Surrogate-model predictions

According to ML-estimated r2SCAN+rVV10, R-3m PtTe(0001) deposited on Pm-3m NiAl(110) has a work of separation of 1.1 J/m².